Compound; Symmetry; Functional; Remark; Estimated band-gap energy [eV]
Mg4Y9Sb2Te3; I-4m2, No. 119; ML-HSE06; -; 0.00
In2Rh2La; Pnma, No. 62; ML-HSE06; -; 0.00
Ce4BeN3; P6_3/mmc, No. 194; ML-HSE06; -; 0.00
HfFr2Se3; C2/m, No. 12; ML-HSE06; -; 2.53
Cs3TiGaCu3Br13; P-1; ML-HSE06; -; 1.75
ordered MgTe0.2Se0.8; R3m, No. 160; ML-GW (G0W0@r2SCAN); -; 2.90
monocelsian (Al2BaSi2O8); -; ML-HSE06; -; 6.60
Ca2LaYBe2Ta2O12; P1; ML-GW (G0W0@HSE06); -; 6.62
ordered Al0.25In0.75SnS3; P-31m, No. 162; ML-HSE06; -; 0.78
Tb4Nd2O9; C2/m, No. 12; ML-HSE06; 4f levels left out; 5.21
Tb4PTe3; Cmmm, No. 65; ML-HSE06; 4f levels left out; 0.00
SrNb2O6; P21/c; ML-HSE06; -; 4.56
AgCd2O4·3H2O; Pcca, No. 54; ML-HSE06; -; 2.31
AuPd16Ga2Se3; P-31m, No. 162; ML-HSE06; -; 0.00
Y5Ba2Sb5As; P-3m1, No. 164; ML-HSE06; -; 0.00
BaRe2O8·H2O; P-1, No. 2; ML-HSE06; -; 5.62